Formula, Space group, Method, Pugh's ductility index (B/G)
cubic Al7C8HfLa21Sr3, Pm-3m, ML-r²SCAN, 1.57